{"formula": "Ba7HfTi4As2O22", "sg": "P-3", "xc": "ML-r2SCAN", "bulk modulus B [GPa]": 123}